# Machine-learning estimates for real and hypothetical materials (not calculations)

compound & symmetry & functional & remark & highest phonon wavenumber at q = 0 (without LO–TO splitting) [1/cm] \\
\hline
NpYRb$_{3}$Cs$_{2}$F$_{12}$ & C2/m, #12 & ML-r2SCAN & without LO-TO splitting & 496 \\
In$_{2}$FeN$_{2}$ & P4/mbm, #127 & ML-r2SCAN & without LO-TO splitting & 609 \\
Li3NbSe4 & Pmn21 & ML-r²SCAN+rVV10 & without LO-TO splitting & 405 \\
ZnCdGe$_{2}$As$_{4}$ & I$\bar{4}$, #82 & ML-r²SCANh & without LO-TO splitting & 273 \\